* Cs24Th11PoSe36 (space group Cm): ML-HSEsol estimated electronic band gap 2.5 eV
* Ba2PtHfO6 (space group Fm-3m): ML-hybrid DFT (HSE06) estimated electronic band gap 3.5 eV
* Tl3La2NpTe6 (space group C2/m): ML-hybrid DFT (HSE06) estimated electronic band gap 1.6 eV
* K2HgSn (space group Cmcm): ML-HSEsol estimated electronic band gap 0.4 eV
* C5H10N2O8Zn (space group P-1): ML-hybrid DFT (HSE06) estimated electronic band gap 4.9 eV
* Sb4TeSeS4 (space group R3m): ML-G0W0 with spin-orbit coupling estimated electronic band gap 0.7 eV
* In4AsSe3 (space group I4/mmm): ML-hybrid DFT (HSE06) estimated electronic band gap 0.0 eV
* NaZn2HP2O8 (space group Cmce): ML-hybrid DFT (HSE06) estimated electronic band gap 5.9 eV